interface between HfRh3 and BeTe(001); ML-r2SCAN; interface energy: 0.59 J/m²